Surrogate-model predictions

| Compound | Space group | System | Functional | Binding energy (positive if they attract) (between neutral defects) [eV] |
|---|---|---|---|---|
| monoclinic HfO2 | P21/c | P on Hf's site next to interstitial N | surrogate HSE06 | 3.38 |
| alpha-Al<sub>2</sub>O<sub>3</sub> | - | Be<sub>Al</sub>-C<sub>O</sub> | surrogate HSE06 | 2.75 |
| 4H-SiC | P63mc | vacancy of C next to interstitial F | estimated HSE06 | 4.31 |